Machine-learning estimates, not calculations

formula; functional; remark; W_sep [J m-2]
YGe₃(010) [Cmcm]/LaInO₃(100) [Pnma]; ML-predicted r2SCAN+rVV10; this method failed a lab check: work of separation; 2.34
BeS(110) [F4̄3m]/KrF₂(112) [I4/mmm]; ML-predicted r2SCAN+rVV10; -; 1.14
Sr₂Nb₂O₇(010) [Cmc2₁]/HgF₂(100) [Fm3̄m]; ML-predicted r2SCAN+rVV10; -; 0.94
La₄Ti₃O₁₂(011̄2) [R3̄]/PbSb₂O₆(112̄0) [P3̄1m]; ML-predicted r2SCAN+rVV10; -; 1.26
Fm-3m NaF(100) on Pnma BaCl2(100); ML-predicted r2SCAN+rVV10; -; 0.22
YB₄(001) [P4/mbm]/CoPt(001) [P4/mmm]; ML-predicted r2SCAN+rVV10; -; 5.16
Zn(0001) [P6₃/mmc]/NaRhO₂(0001) [R3̄m]; ML-predicted r2SCAN+rVV10; this method failed a lab check: work of separation; 0.74
Al(100) [Fm3̄m]/Er(0001) [P6₃/mmc]; ML-predicted r2SCAN+rVV10; -; 2.73
ZnGa₂O₄(110) [Fd3̄m]/AlInAs₂(100) [P4̄m2] [zincblende (110)]; ML-predicted r2SCAN+rVV10; -; 1.71
MoP₂(111) [Cmc2₁]/TiAl₃(001) [I4/mmm]; ML-predicted r2SCAN+rVV10; -; 3.34
Nb₃Si₂(100) [P4/mbm]/NiS(112̄0) [R3m]; ML-predicted r2SCAN+rVV10; -; 3.08
P-62m TaN(10-10) on P21/c Pd7Se2(001); ML-predicted r2SCAN+rVV10; -; 3.56